Estimated by a model fitted to DFT

compound & functional & remark & W_sep [J/m2] \\
\hline
TiAl3-type NbGa3(001)/hexagonal Nb5N6(10-10) & ML-predicted r2SCAN+rVV10 & - & 3.38 \\
hexagonal Mg(0001)/cubic Cs2TeBr6(111) & ML-predicted r2SCAN+rVV10 & this method failed a lab check: work of separation & 0.59 \\
Fm-3m InTe(100) on Fm-3m Au(100) & ML-predicted r2SCAN+rVV10 & - & 1.36 \\
tetragonal Zr3Te(101)/orthorhombic Fe3Al2Si4(001) & ML-predicted r2SCAN+rVV10 & - & 3.49 \\
hexagonal close-packed Os(10-10)/trigonal BaSb2O6(11-20) & ML-predicted r2SCAN+rVV10 & this method failed a lab check: work of separation & 2.09 \\
Nb(110)/MgF2(100) & ML-predicted r2SCAN+rVV10 & this method failed a lab check: a work of adhesion's change between two substrates & 0.65 \\
hexagonal SrPd5(0001)/face-centered cubic Pt(111) & ML-predicted r2SCAN+rVV10 & - & 3.74 \\
tetragonal MnO2(110)/cubic GaSb(110) & ML-predicted r2SCAN+rVV10 & - & 1.54 \\
hexagonal MoS2(0001)/tetragonal BiOCl(001) & ML-predicted r2SCAN+rVV10 & - & 0.23 \\
hexagonal Cd(0001)/tetragonal YSi2(101) & ML-predicted r2SCAN+rVV10 & - & 1.24 \\
Pnma BiCuS2(001) on P21/c TaON(111) & ML-predicted r2SCAN+rVV10 & - & 0.77 \\
orthorhombic Ru5Si3(100)/t-ZrO2(101) & ML-predicted r2SCAN+rVV10 & this method failed a lab check: work of separation & 1.66 \\
trigonal ZrTe2(0001)/cubic TiIr3(110) & ML-predicted r2SCAN+rVV10 & - & 1.86 \\
orthorhombic ScSi(001)/bct In(101) & ML-predicted r2SCAN+rVV10 & - & 1.4 \\
Cu3Au-type VIr3(100)/chalcopyrite CaGeN2(001) & ML-predicted r2SCAN+rVV10 & this method failed a lab check: work of separation & 3.8 \\
hexagonal TaB2(0001)/orthorhombic SnS(100) & ML-predicted r2SCAN+rVV10 & this method failed a lab check: work of separation & 2.19 \\